{"formula": "Si₀.₀₆₂₅Ge₀.₉₃₇₅/Si₀.₃₁₂₅Ge₀.₆₈₇₅, pseudomorphic on Si₀.₆₈₇₅Ge₀.₃₁₂₅(001)", "xc": "ML-HSE06 + spin-orbit coupling", "remark": "this method failed a lab check", "ΔEc (Si₀.₃₁₂₅Ge₀.₆₈₇₅ relative to Si₀.₀₆₂₅Ge₀.₉₃₇₅) [eV]": -0.1}